Surrogate-model predictions

Compound & Theory & Remark & Result \\
\hline
MnBi (10$\bar{1}$0)/Ba$_2$ZnN$_2$ (110) interface & surrogate r2SCAN+rVV10 & this method failed a lab check: work of separation & work per unit area to separate the interface into two free surfaces 0.8 J m-2 \\
Mo (100)/SmSF (001) interface & surrogate r2SCAN+rVV10 & this method failed a lab check: work of separation & work per unit area to separate the interface into two free surfaces 2.2 J m-2 \\
ZrSi$_2$ (010)/YNi$_2$ (100) interface & surrogate r2SCAN+rVV10 & - & work per unit area to separate the interface into two free surfaces 4.3 J m-2 \\
Pm-3m MgAg(111) on P-3m1 CaZn2As2(10-11) & surrogate r2SCAN+rVV10 & this method failed a lab check: work of separation & work per unit area to separate the interface into two free surfaces 1.1 J m-2 \\
P-6m2 MoP(10-11) on Pm-3m ZrRu(100) & surrogate r2SCAN+rVV10 & - & work per unit area to separate the interface into two free surfaces 4.1 J m-2 \\
TaAs (001)/ZrMo$_2$ (100) interface & surrogate r2SCAN+rVV10 & - & work per unit area to separate the interface into two free surfaces 4.7 J m-2 \\
Pm-3m AuZn(111) on P-3m1 Sb2Te(0001) & surrogate r2SCAN+rVV10 & - & work per unit area to separate the interface into two free surfaces 1 J m-2 \\
ThNi$_2$ (0001)/PtTe$_2$ (0001) interface & surrogate r2SCAN+rVV10 & - & work per unit area to separate the interface into two free surfaces 2.4 J m-2 \\
Cd(0001) on KCl(001) (rock salt structure) & surrogate r2SCAN+rVV10 & this method failed a lab check: a work of adhesion's change between two substrates & reversible work per unit area to separate the interface into two free surfaces 0.3 J m-2 \\
YIr$_2$ (111)/Sb$_2$Te$_2$Se (0001) interface & surrogate r2SCAN+rVV10 & this method failed a lab check: work of separation & work per unit area to separate the interface into two free surfaces 1.8 J m-2 \\
Cmcm HfTe5(010) on Pnma NiGe(101) & surrogate r2SCAN+rVV10 & - & work per unit area to separate the interface into two free surfaces 1 J m-2 \\
Fm-3m InTe(100) on Pnma NiSi(111) & surrogate r2SCAN+rVV10 & - & work per unit area to separate the interface into two free surfaces 1.6 J m-2 \\
Cmc21 Rb2S3(010) on F-43m ZnS(100) & surrogate r2SCAN+rVV10 & - & work per unit area to separate the interface into two free surfaces 0.8 J m-2 \\
LiTaO$_3$ (11$\bar{2}$0)/SnSe$_2$ (0001) interface & surrogate r2SCAN+rVV10 & - & work per unit area to separate the interface into two free surfaces 0.3 J m-2 \\
Ta$_6$S (10$\bar{1}$)/cubic ZnS (110) interface & surrogate r2SCAN+rVV10 & this method failed a lab check: work of separation & work per unit area to separate the interface into two free surfaces 1.9 J m-2 \\
LaRh$_2$ (110)/TiW (110) [bcc (110)] interface & surrogate r2SCAN+rVV10 & - & work per unit area to separate the interface into two free surfaces 4.4 J m-2 \\
Au$_2$O$_3$ (100)/PbS (111) interface & surrogate r2SCAN+rVV10 & - & work per unit area to separate the interface into two free surfaces 1.2 J m-2 \\
Xe (111)/SiGe (110) interface & surrogate r2SCAN+rVV10 & - & work per unit area to separate the interface into two free surfaces 0.2 J m-2 \\
V$_5$Si$_3$ (100)/Ti$_4$O$_5$ (001) interface & surrogate r2SCAN+rVV10 & - & work per unit area to separate the interface into two free surfaces 3.2 J m-2 \\
InP (111)B/BaSe$_3$ (100) interface & surrogate r2SCAN+rVV10 & - & work per unit area to separate the interface into two free surfaces 1.3 J m-2 \\
TiRu (110)/Nb$_3$B$_4$ (001) interface & surrogate r2SCAN+rVV10 & - & work per unit area to separate the interface into two free surfaces 4.5 J m-2 \\
HfH$_2$ (101)/NbPd$_3$ (101) interface & surrogate r2SCAN+rVV10 & - & work per unit area to separate the interface into two free surfaces 3 J m-2 \\
Pt$_2$Si$_3$ (10$\bar{1}$0)/LaN (100) interface & surrogate r2SCAN+rVV10 & this method failed a lab check: work of separation & work per unit area to separate the interface into two free surfaces 2 J m-2 \\
LaPt$_2$ (100)/LaMg (100) interface & surrogate r2SCAN+rVV10 & - & work per unit area to separate the interface into two free surfaces 2.7 J m-2 \\